Estimates, from a fitted model

# ML-estimated relative permittivity; ML-estimated energy gap [eV]; ML-estimated room-temperature thermal conductivity [W/(m K)]
Cu$_{3}$P$_{3}$H$_{4}$S$_{12}$Br is 7.0 2.32 1.24
AsHO is 6.4 3.71 2.94
Ir$_{7}$GaO$_{12}$ is 12.2 1.54 14.0
Nd2Ge2O7 is 13.3 4.87 2.21
CoEu$_{2}$BaO$_{5}$ is 18.8 2.29 3.11
Zn$_{8}$Al$_{6}$Y$_{4}$C$_{3}$O$_{29}$ is 11.3 5.01 2.08
Fe$_{2}$Sr$_{2}$Te$_{3}$O$_{2}$ is 18.1 0.62 1.88
FeCoF$_{5}$ is 7.2 3.37 2.98
BaPO2N is 11.2 5.49 3.13
Ba$_{3.996}$Eu$_{0.004}$Al$_{14}$S$_{25}$ is 12.7 4.21 1.13
Sm2CoS4 is 20.0 1.36 1.40
FeSe6SbSr2 is 19.0 0.76 0.75
WSn$_{3}$Sr$_{7}$O$_{16}$ is 20.2 3.97 1.77
PbBa1.96Sr0.04CuO4.07 is 18.0 1.44 1.67
SiSe is 10.2 1.38 7.0
MoMgNaHO$_{5}$ (space group No. 62) is 6.5 4.34 2.27